Estimated by a model fitted to DFT

Task: estimate the surrogate HSE06 result for interstitial Li next to interstitial Mn in diamond cubic Si in Fd-3m (remark: shallow levels aren't counted).
Answer: (2+/1+) charge transition level above the VBM 0.62 eV

Task: estimate the ML-estimated r2SCAN result for Al migration by the interstitial mechanism in InP in F-43m (zinc-blende, charge +3).
Answer: migration barrier 1.46 eV